Machine-learning estimates, not calculations

quartz-type GeO2, In replacing a Ge atom next to a Sn atom occupying a Ge site | ML-predicted HSE06 | fixed-charge binding energy for In_Ge(0) + Sn_Ge(0) → In_Ge–Sn_Ge(0): 0.14 eV
diamond, Ga-on-C substitution with In substituting for C as its nearest neighbour | ML-predicted HSE06 (remark: shallow levels aren't counted) | ε(0/-1) measured down from the conduction band edge: 1.52 eV
4H-SiC, Se on the C sublattice and C substituting for Si on neighbouring sites | ML-predicted HSE06 | pair binding energy (C_Si(0) + Se_C(+2) → C_Si–Se_C(+2)): 1.04 eV
monoclinic HfO2, I_O-V_O pair | surrogate HSE06 (remark: shallow levels aren't counted) | +3/+2 ionization level above the VBM: 3.83 eV
wurtzite GaN, single Ni interstitial and a single Ag atom replacing Ga side by side | ML-predicted HSE06 (remark: shallow levels aren't counted) | transition level above valence band (-1/-2): 2.93 eV
Ga2O3 (space group C2/m), interstitial Nb atoms with charge +1, β-phase | ML-r2SCAN | migration barrier: 1.1 eV
Al2O3 (space group R-3c), migration of interstitial N, corundum, charge +1 | estimated r2SCAN | migration barrier: 2.49 eV
α-quartz SiO2, substitutional P on the O sublattice beside Ga substituting for Si | surrogate HSE06 (remark: shallow levels aren't counted) | E(-1/-2) − E_VBM: 5.49 eV
diamond cubic Si, Se on Si's site next to interstitial Li | ML-estimated HSE06 | E_B (neutral): 0.54 eV
wurtzite AlN, Ga on N's site next to Re on Al's site | ML-HSE06 | pair binding energy at total charge +2: 1.74 eV
zircon, ZrSiO4, La on Si's site next to Sb on Zr's site | ML-HSE06 | pair binding energy at total charge +1: 0.54 eV
GaP (space group F-43m), interstitial La atom with charge +3, zinc-blende | surrogate r2SCAN | activation energy for migration: 1.49 eV